Estimates, from a fitted model

For each compound: ML-estimated specific electrical resistance [μΩ cm]; ML-estimated room-temperature thermal conductivity [W/(m K)]; ML-estimated polycrystalline Young's modulus [GPa]; ML-estimated Debye temperature θ_D [kelvin]; ML-estimated average volume per atom [Å³ per atom]
HfAl12 [Fm-3m] = 22.3 35.9 116 419 17.24
Ta0.01Nb0.99P0.83 [No. 109] = 90 14.7 275 493 15.97